Estimates, from a fitted model

ML-estimated thermal conductivity of NaLa$_5$MgSnRh$_2$ at 300 K: 0.93 W/(m K)
Actually the ML-estimated thermal conductivity λ of SO$_2$F$_2$ is 1.79 W/(m K).
Recall that the ML-estimated coefficient of thermal conductivity of TeCl$_2$ is 2.04 W/mK.
GdS$_{0.327}$Se$_{0.68}$O$_{0.015}$ has an ML-estimated heat conductivity of approximately 18 W/(m K).
The material of interest, Pnma BaNiSiO$_4$, has an ML-estimated room-temperature thermal conductivity of 0.0344 W/(cm K).
NdBiAs$_2$S$_8$ has an ML-estimated room-temperature thermal conductivity that is 0.73 W/mK.
Typical ML-estimated thermal conductivity of VH$_6$NO$_4$: 1.4 W/m·K
Here we consider Pb$_{0.98}$Si$_{0.02}$O$_2$, which has an ML-estimated thermal conductivity of 11 W/mK.